Learned estimates of DFT results for real and hypothetical materials

formula  space group  system  method  mean of the two principal surface stresses (tension positive) [N/m]
Sb₆FeMn  Pm-3  (312) face  ML-r2SCAN meta-GGA  0.33